# Learned estimates of DFT results for materials that may not exist (not first-principles results)

ML-DFT (r2SCAN) run on GeZrO3 (R-3), (02-21) surface finished: specific surface energy = 0.42 J m-2
ML-DFT (r2SCAN) run on Cd2Fe3GeSe3 (No. 1) finished: K_0 = 56 GPa
ML-hybrid DFT (HSE06) run on zinc pyroarsenate (Zn2As2O7) (No. 14) finished: ε_∞ = 3.26
ML-r²SCAN+rVV10 run on BAs (110)/Ba2Bi2O5 (10-1) (remark: this method failed a lab check) finished: work of separation = 0.65 J m-2
ML-DFT (r2SCAN) run on MnB on 4H-SiC (000-1) finished: interface energy E_int = 3.42 J m-2
an ML model of a learned potential run on As–Te–Se glass (9 at.% As, 23 at.% Te and 68 at.% Se) finished: ρ = 4.62 g/cm3
ML-DFT (r2SCAN) run on Ni2In3 on ZnTe(001) finished: interface energy E_int = 0.78 J m-2
an ML model of the study of a defect (r²SCAN, against HSE06's band edges) run on MgAl4O7 (No. 15), F_O (remark: further charges may be stable) finished: E_f(defect) at E_F = (E_V + E_C)/2 for the most favorable chemical potentials = -0.27 eV
ML-r²SCAN, quasi-harmonic to first order run on molybdenum diboride (MoB2) (No. 191) finished: r²SCAN orientation-averaged coefficient of linear thermal expansion at 300 K = 6.9 ×10⁻⁶ K⁻¹
an ML model of a dielectric-dependent hybrid + spin-orbit coupling run on β-Al0.25In0.25Ga1.5O3–β-Al1.25Ga0.75O3 heterointerface, coherently strained to (001)-oriented β-Al0.5Ga1.5O3 (remark: this method failed a lab check) finished: hole barrier from the first layer into the second layer = 0.25 eV
ML-r²SCAN with HSE06's shift run on amorphous Zr42Y38Hf20 oxide (remark: a learned potential made the glass; this method failed a lab check) finished: predicted Tauc gap = 5.26 eV
ML-r²SCAN with HSE06 band edges run on Ho2TaNbO8 (No. 146), N_O, in the growth that favours it most (remark: further charges may be stable) finished: defect formation enthalpy with the Fermi energy at midgap = 1.84 eV
ML-r²SCAN+rVV10 run on CH3EuO7S (No. 53) finished: K_0 = 48.5 GPa
ML-DFT (r2SCAN) run on LaYPd4 (No. 216), V_Y (q = 0), Y-rich finished: E_form = 2.02 eV
ML-DFT (r2SCAN) run on Sc2ZrWC (P4/mmm) finished: formation energy per atom = -0.22 eV/atom
ML-DFT (r2SCAN) run on K2NaMg3Cu3Si3 (I4mm) finished: rigidity modulus = 18.8 GPa